crystal	symmetry	functional	plasma frequency [eV]
Hf4Si3Fe	#123	ML-r²SCAN	3.0